1. TiSePtZn (I-4m2): ML-r2SCAN meta-GGA maximum plasma energy ħω_p 2.03 eV
2. ThGaSi (P6/mmm): ML-r2SCAN meta-GGA bulk/shear modulus ratio 1.96
3. BaIrAgSc<sub>2</sub> (P4/nmm, No. 129): ML-r2SCAN+rVV10 ΔE<sub>f</sub> with SOC -0.51 eV atom⁻¹
4. Tb<sub>2</sub>Cu(MoO<sub>4</sub>)<sub>2</sub>(OH)<sub>4</sub> (P2<sub>1</sub>/c, No. 14): ML-r2SCAN meta-GGA energy separation to the next valence band of the same spin 0.011 eV
5. InHf<sub>3</sub>Zr<sub>3</sub>N<sub>8</sub> (R-3m, No. 166): ML-r2SCAN meta-GGA CIE L* 48.1
6. Na<sub>2</sub>PtSi (I4/mmm, No. 139): ML-r2SCAN+rVV10 average volume per atom 21.3 A^3/atom
7. NaLiAl<sub>4</sub>Ge<sub>2</sub> (R-3m, No. 166): ML-r2SCAN meta-GGA Debye temperature θ<sub>D</sub> 398 K
8. NbIr<sub>3</sub>Se<sub>8</sub> (P-6m2, No. 187): ML-r2SCAN+rVV10 Debye sound velocity v<sub>D</sub> 2.11 km/s